Estimated by a model fitted to DFT

R-3c AlF3(11-20) on P3121 Te(10-10) was studied in ML-estimated r2SCAN+rVV10, where its separation work equals 0.22 J m⁻². the Pm-3m LaZn(111)/P6<sub>3</sub>/mmc Nb<sub>4</sub>AlC<sub>3</sub>(0001) interface was studied in ML-estimated r2SCAN+rVV10, where its separation work equals 2.95 J m⁻². Within ML-estimated r2SCAN+rVV10, P63/mmc C(0001) on Pm-3m Mg3NF3(100) (remark: this method failed a lab check: work of separation) is found to have a separation work of 0.39 J m⁻². the Mo-terminated A15-type trimolybdenum silicide (110)–titanium aluminide (101) interface was studied in ML-estimated r2SCAN+rVV10 (remark: this method has passed no lab check, and failed one on pairs that react), where its ideal work of separation (W<sub>sep</sub>) equals 4.19 J m⁻². the I4<sub>1</sub>/a barium tungstate (101)/F-43m beryllium selenide (110) interface was studied in ML-estimated r2SCAN+rVV10, where its separation work equals 0.57 J m⁻². the Pt-terminated delafossite-type PtCoO<sub>2</sub>(0001)–antimony(0001) interface was studied in ML-estimated r2SCAN+rVV10 (remark: this method has passed no lab check, and failed one on pairs that react), where its ideal work of separation (W<sub>sep</sub>) equals 2.87 J m⁻². Within ML-estimated r2SCAN+rVV10, the P-4m2 HgCdTe<sub>2</sub>(001) [zincblende (100)]/Fm-3m calcium oxide (100) interface is found to have a separation work of 0.44 J m⁻². the Fm-3m vanadium dihydride (110)/Ia-3 dysprosium oxide (110) interface was studied in ML-estimated r2SCAN+rVV10 (remark: this method failed a lab check: work of separation), where its separation work equals 1.68 J m⁻². the rock salt-type hafnium carbide (110)–chromium(110) interface was studied in ML-estimated r2SCAN+rVV10 (remark: this method has passed no lab check, and failed one on pairs that react), where its ideal work of separation (W<sub>sep</sub>) equals 4.77 J m⁻². Within ML-estimated r2SCAN+rVV10, the Pn-3m cuprous oxide (111)/Fd-3m zinc rhodium oxide (111) interface is found to have a separation work of 1.68 J m⁻². Within ML-estimated r2SCAN+rVV10, the Fm-3m tantalum carbide (100)/P4mm lead titanate (100) interface (remark: this method failed a lab check: work of separation) is found to have a separation work of 1.56 J m⁻². the I4<sub>1</sub>/amd Zr<sub>9</sub>S<sub>2</sub>(001)/I4/mmm VNi<sub>3</sub>(001) interface was studied in ML-estimated r2SCAN+rVV10, where its separation work equals 4.28 J m⁻². the P6<sub>3</sub>/mmc cadmium(10-11)/Pm-3m MgPd(110) interface was studied in ML-estimated r2SCAN+rVV10, where its separation work equals 1.89 J m⁻². the P-3m1 calcium iodide (0001)/I-42d copper gallium sulfide (110) interface was studied in ML-estimated r2SCAN+rVV10, where its separation work equals 0.19 J m⁻². Within ML-estimated r2SCAN+rVV10, the Im-3m sodium(110)/Pm-3m scandium fluoride (100) interface (remark: this method failed a lab check: work of separation) is found to have a separation work of 0.63 J m⁻². the B-terminated aluminium diboride-type tantalum diboride (0001)–yttrium(0001) interface was studied in ML-estimated r2SCAN+rVV10 (remark: this method has passed no lab check, and failed one on pairs that react), where its ideal work of separation (W<sub>sep</sub>) equals 4.33 J m⁻².